At the ML-r2SCAN+rVV10 level, Se₁₄H₂₀As₂SrO₈S₂ in P1̄ shows a formation energy per atom of -0.69 eV per atom.
At the ML-DD-RSH-CAM level, substitutional lithium on the cadmium site in CdZn₄O₅ in I4̄m2 (remark: further charges may be stable) shows a transition level ε(+/0) measured from the VBM of 0.78 eV.
At the ML-r2SCAN+rVV10 level, Cs₃Ge₂Cl₉ in Pmc2₁ shows an average electron effective mass of 0.92 mₑ.
At the ML model of the study of adsorption in HSE06 (starting from r2SCAN's structures) level, the (112) face of Cu₂MgSiTe₄ in I4̄2m shows an E_ads(S) from HSE06 of -0.28 eV.
At the ML-G0W0 with spin-orbit coupling level, YCoS₃ in Pnma shows an estimated band gap Eg of 0.78 eV.
At the ML-HSE06 level, amorphous As90Y5Sc5 oxynitride with 20% N (remark: a learned potential made the glass) shows an estimated band gap including tail states of 3.52 eV.
According to ML-PBEsol, Zr₃Si₂N₂ in P3̄m1 has a modulus of elasticity in shear of 95 GPa.
At the ML-r2SCAN level, ReSi on top of HfO₂ (remark: a learned potential made the glass) shows an unrelaxed Wad of 1.76 J/m^2.
According to ML-r2SCAN+rVV10 with HSE06 band edges, SrSnO₃(001) [Pnma] on top of CdSnAs₂(110) [I4̄2d] has a valence band offset ΔEv (positive if lower in CdSnAs₂) of -2.94 eV.
According to ML-r2SCAN, CaGa₂Se₂S₂ in I4/m has an estimated band gap Eg of 2.73 eV.
At the ML-r2SCANh level, BeCd₂HgS₈ in P1̄ shows an estimated band gap Eg of 2.43 eV.
At the ML-r2SCAN level, the nickel–germanium anti-site defect pair in ZrNi₂Ge₂ in I4/mmm (charge: 0) shows an E_f (close antisite pair) of 1.99 eV.